Machine-learning estimates, not calculations

Formula & Space group & System & Theory & Remark & Result \\
\hline
rocksalt MgO & - & fluorine–lutetium complex (F_i–Lu_Mg) & ML-predicted HSE06 & - & binding energy (Lu_Mg (q = +1) + F_i (q = 0) -> (Lu_Mg–F_i) (q = +1), positive means attraction) 0.29 eV \\
4H-SiC & P63mc & Ge on Si's site next to interstitial Fe & ML-predicted HSE06 & shallow levels aren't counted & ε(+1/0) − E_v 2.06 eV \\
cubic Sc2O3 & Ia-3 & nickel–lithium complex (Ni_i–Li_Sc) & ML-predicted HSE06 & shallow levels aren't counted & ε(+1/0) − E_v 1.45 eV \\
β-Ga2O3 & C2/m & Be on Ga's site next to Mn on Ga's site & surrogate HSE06 & - & binding energy (Be_Ga (q = 0) + Mn_Ga (q = +2) -> (Be_Ga–Mn_Ga) (q = +2), positive means attraction) 0.28 eV \\
ZnTe & F-43m & niobium hopping between interstitial positions, zinc-blende, neutral & ML-estimated r²SCAN & - & migration barrier 1.3 eV \\
sinoite (Si2N2O) & - & titanium–chlorine complex (Ti_Si–Cl_O) & ML-predicted HSE06 & shallow levels aren't counted & ε(+1/0) − E_v 3.27 eV \\
rhombohedral LaAlO3 & R-3c & yttrium–germanium complex (Y_Al–Ge_La) & ML-HSE06 & - & binding energy (neutral pair from neutral constituents, positive means attraction) 0.47 eV \\
sphalerite-type CdTe & - & beryllium–yttrium complex (Be_i–Y_Cd) & surrogate HSE06 & - & binding energy (Y_Cd (q = +1) + Be_i (q = +2) -> (Y_Cd–Be_i) (q = +3), positive means attraction) -0.6 eV \\